Estimates for ideal, clean interfaces

At the estimated r2SCAN+rVV10 level, tetragonal Ti5Se4(100)/body-centered tetragonal In(101) shows a work per unit area to separate the interface into two free surfaces of 0.92 J/m^2.
According to estimated r2SCAN+rVV10, C2/m Hf2Te(001) on Pm-3m PdCu3(100) has a work per unit area to separate the interface into two free surfaces of 2.19 J/m^2.